Estimated by a model fitted to DFT

{"compound": "α-quartz SiO2", "system": "interstitial Na beside As substituting for Si", "method": "ML-predicted HSE06", "binding energy of the neutral pair [eV]": 4.71}